| crystal | symmetry | case | functional | remark | result |
|---|---|---|---|---|---|
| film of TaPd$_2$ on 6H-SiC(000-1) | - | - | ML-r2SCAN with HSE06 band edges | this method failed a lab check | Schottky barrier to the conduction band 1.06 eV |
| orthorhombic Ba$_2$ScInSe$_5$ | Cmc2$_1$, No. 36 | - | ML-DFT-r2SCAN | without LO-TO splitting | highest Γ-point phonon frequency 278 1/cm |
| La3CuS5 | P63/mcm | - | ML-DFT-r2SCAN | - | electron effective mass m* 0.77 m_0 |
| zinc-blende AgI(110)/cubic K$_2$O(110) interface | - | - | ML-r2SCAN+rVV10 with HSE06 band edges | - | valence-band edge of AgI above that of K$_2$O -0.82 eV |
| Ra3Er2O5Br2 | I4/mmm | (112) surface, from the bulk band edges | ML-DFT-HSE06 | 4f levels left out | ionisation energy 4.57 eV |
| Pnnm PtO2(100) on P4mm BaTiO3(100), fit 3 | - | - | ML-r2SCAN+rVV10 with HSE06 band edges | - | valence-band edge of PtO$_2$ above that of BaTiO$_3$ 0.66 eV |
| R-3m CdCl2(0001) on Pmn21 Cu2ZnSiS4(010) | - | - | ML-r2SCAN+rVV10 with HSE06 band edges | - | valence-band edge of CdCl$_2$ above that of Cu$_2$ZnSiS$_4$ -3.06 eV |
| rhombohedral LaPrBr$_5$ | R3c, No. 161 | - | ML-r2SCAN+rVV10 | - | effective mass of holes 4.0 m_0 |
| amorphous Si-Al-O-N (cation ratio Si:Al = 88:12, N/(N+O) = 0.31) | - | - | ML-r2SCAN+rVV10 | a learned potential made the glass | elastic modulus 126 GPa |
| orthorhombic BaTi$_4$O$_9$ | Pmmn, No. 59 | K$_{\mathrm{Ba}}$, growth conditions giving the lowest defect formation energy | ML-r2SCAN with HSE06 band edges | further charges may be stable | formation energy (E$_F$ = E$_g$/2) 0.28 eV |
| tetragonal NdVO$_4$ | I4$_1$/amd, No. 141 | O$_{\mathrm{i}}$ | ML-r2SCAN with HSE06 band edges | further charges may be stable; 4f levels left out | (+/0) donor level above the valence band 1.03 eV |
| (01-12) trigonal CsK$_2$InCl$_4$ surface | P3, No. 143 | - | ML-r2SCAN+rVV10 | - | ionisation energy 4.92 eV |
| SrPdIn6 | P4/mmm | - | ML-DFT-r2SCAN | - | estimated band-gap energy 0.00 eV |
| Cs₃YP₂O₈ | P2₁ | manganese substitutional on yttrium | ML-r2SCAN with HSE06 band edges | further charges may be stable | acceptor ionization energy (0/−) 2.98 eV |
| orthorhombic SnWO$_4$(100) contacted by tetragonal Pt$_3$Ge(101), coincidence cell 2 | - | - | ML-r2SCAN+rVV10 with HSE06 band edges | this method failed a lab check | Schottky barrier to the conduction band 0.49 eV |
| amorphous Hf95Zr5 oxynitride with 37% N | - | - | ML-r2SCAN+rVV10 | a learned potential made the glass | volumetric mass density 9.80 g/cm^3 |
| face-centered cubic Ag(110)/orthorhombic GeS(001) stack, coincidence cell 3 | - | - | ML-r2SCAN+rVV10 | this method failed a lab check | W$_{sep}$ 0.89 J m-2 |
| (110) monoclinic Mg$_2$Nb$_2$O$_7$ surface | C2/m, No. 12 | from the bulk band edges | ML-DFT-HSE06 | - | ionisation energy 8.87 eV |
| amorphous InZnGaWO$_x$ (In:Zn:Ga:W = 60:28:7:5) | - | - | ML-r2SCAN with HSE06's shift | a learned potential made the glass; this method failed a lab check | estimated E$_g$ (Tauc) 2.41 eV |
| Ir(001) on a BeO(11−20) (wurtzite type) substrate | - | - | ML-r2SCAN+rVV10 | this method failed a lab check | W$_{sep}$ 1.07 J m-2 |
| La2P3N7 | P-421m | at 300 K | ML-DFT-r2SCAN | - | lattice thermal conductivity κ$_l$ in the absence of isotopic disorder 13.8 W/mK |
| C20H22O6 | C2 | O vacancy | ML-DFT-HSE06 | further charges may be stable | acceptor ionization energy (0/−) 4.06 eV |
| crystalline V3YN4 on amorphous HfO2 | - | - | ML-DFT-r2SCAN | a learned potential made the glass | unrelaxed work of separation 2.00 J m-2 |
| UTaC2 | R-3m | (10-17) surface | ML-r2SCAN+rVV10 | - | E$_{vac}$ − E$_F$ 2.94 eV |